Approximate values from a learned model (not first-principles results).

* amorphous Al86Fe14 oxide: ML-r²SCAN+rVV10 (remark: a learned potential made the glass) formation energy -3.1 eV atom⁻¹
* amorphous Ge59As7S34: ML-r²SCAN+rVV10 (remark: a learned potential made the glass) formation energy 0.0 eV atom⁻¹
* amorphous iron-carbon (84 at.% Fe and 16 at.% C, density 2.312 g/cm³): ML-r²SCAN+rVV10 (remark: a learned potential made the glass) formation energy 0.3 eV atom⁻¹
* amorphous B55Si31Ge14 oxide: ML-r²SCAN+rVV10 (remark: a learned potential made the glass) formation energy -2.5 eV atom⁻¹
* amorphous Hf-Nb-Y-O (cation ratio Hf:Nb:Y = 69:28:3): ML-r²SCAN+rVV10 (remark: a learned potential made the glass) formation energy -3.5 eV atom⁻¹
* amorphous Hf77Y12Al11 oxide: ML-r²SCAN+rVV10 (remark: a learned potential made the glass) formation energy -3.7 eV atom⁻¹
* amorphous As58Sb14Se28: ML-r²SCAN+rVV10 (remark: a learned potential made the glass) formation energy 0.0 eV atom⁻¹
* amorphous Na-Nb-Si-O (cation ratio Na:Nb:Si = 48:39:13): ML-r²SCAN+rVV10 (remark: a learned potential made the glass) formation energy -2.7 eV atom⁻¹
* amorphous Zr-Y-Sn-O (cation ratio Zr:Y:Sn = 49:27:24): ML-r²SCAN+rVV10 (remark: a learned potential made the glass) formation energy -3.3 eV atom⁻¹
* amorphous indium-carbon-nitrogen-hydrogen (28 at.% In, 38 at.% C, 7 at.% N and 27 at.% H, density 1.893 g/cm³): ML-r²SCAN+rVV10 (remark: a learned potential made the glass) formation energy 0.1 eV atom⁻¹
* amorphous silicon-tellurium-selenium (26 at.% Si, 43 at.% Te and 31 at.% Se): ML-r²SCAN+rVV10 (remark: a learned potential made the glass) formation energy -0.1 eV atom⁻¹
* amorphous germanium-tellurium-selenium (16 at.% Ge, 71 at.% Te and 13 at.% Se): ML-r²SCAN+rVV10 (remark: a learned potential made the glass) formation energy 0.1 eV atom⁻¹
* amorphous Hf-Mg-Sc-O (cation ratio Hf:Mg:Sc = 54:23:23): ML-r²SCAN+rVV10 (remark: a learned potential made the glass) formation energy -3.6 eV atom⁻¹
* amorphous IGTO (Ga:In:Sn = 67:26:7): ML-r²SCAN+rVV10 (remark: a learned potential made the glass) formation energy -1.9 eV atom⁻¹
* amorphous Ta-Si-Ti-O (cation ratio Ta:Si:Ti = 69:19:12): ML-r²SCAN+rVV10 (remark: a learned potential made the glass) formation energy -3.0 eV atom⁻¹
* amorphous germanium-arsenic-antimony-selenium (3 at.% Ge, 39 at.% As, 10 at.% Sb and 48 at.% Se): ML-r²SCAN+rVV10 (remark: a learned potential made the glass) formation energy 0.0 eV atom⁻¹
* amorphous SiC0.538 (density 2.413 g/cm³): ML-r²SCAN+rVV10 (remark: a learned potential made the glass) formation energy 0.3 eV atom⁻¹
* amorphous C35H43Si22 at 2.154 g/cm³: ML-r²SCAN+rVV10 (remark: a learned potential made the glass) formation energy 0.0 eV atom⁻¹
* amorphous iron-boron-phosphorus (55 at.% Fe, 27 at.% B and 18 at.% P): ML-r²SCAN (remark: a learned potential made the glass) formation energy -0.1 eV atom⁻¹
* amorphous cobalt-scandium-tantalum (68 at.% Co, 19 at.% Sc and 13 at.% Ta): ML-r²SCAN (remark: a learned potential made the glass) formation energy 0.0 eV atom⁻¹
* amorphous Co60Fe24B16: ML-r²SCAN (remark: a learned potential made the glass) formation energy 0.0 eV atom⁻¹
* amorphous germanium-antimony-selenium (73 at.% Ge, 8 at.% Sb and 19 at.% Se): ML-r²SCAN+rVV10 (remark: a learned potential made the glass) formation energy 0.1 eV atom⁻¹
* amorphous Hf-Ta-Zr-O (cation ratio Hf:Ta:Zr = 59:28:13): ML-r²SCAN+rVV10 (remark: a learned potential made the glass) formation energy -3.5 eV atom⁻¹
* amorphous Ba-Hf-La-O (cation ratio Ba:Hf:La = 46:44:10): ML-r²SCAN+rVV10 (remark: a learned potential made the glass) formation energy -3.5 eV atom⁻¹